These calculated values have been blurred a little, so none is exact

Calculations on the 1NN complex of a single F atom replacing O with the V_O defect in m-ZrO2 with approximate HSE06 yield a ε(+1/0) above the valence band maximum of 5 eV.
Calculations on Sn replacing a Hf atom next to an O atom at an interstitial site in monoclinic HfO2 (P21/c) with approximate HSE06 yield a binding energy associated with Sn_Hf(0) + O_i(+2) → Sn_Hf–O_i(+2) of 0.05 eV.
Calculations on substitutional Sn on the Ga site as a nearest neighbour of S on the O sublattice in beta-Ga2O3 with approximate HSE06 (remark: S_O–Sn_Ga(+5) may not be converged; S_O(+4) may not be converged; the host may rearrange around S_O(+4)) yield a pair binding energy for a Fermi level at the host's own trapped hole's level of -1.76 eV.
Calculations on a single N atom replacing O as a nearest neighbour of substitutional Si on the Hf site in Hf0.5Zr0.5O2 in hafnia's polar orthorhombic form, with Hf and Zr in alternate (001) planes with approximate HSE06 yield an energy lowering upon pairing, N_O(-1) + Si_Hf(0) → N_O–Si_Hf(-1) of 0.5 eV.
Calculations on the Ca_Al substitutional defect in the first coordination shell of a vacant Al site in α-Al2O3 (R-3c) with approximate HSE06 (remark: Ca_Al–v_Al can rearrange into a lower defect) yield a transition level above valence band (-2/-3) of 2.85 eV.
Calculations on gallium on the silicon site next to an O_C substitution in 4H-SiC (P63mc) with approximate HSE06 yield a transition level below conduction band (0/-1) of 0.55 eV.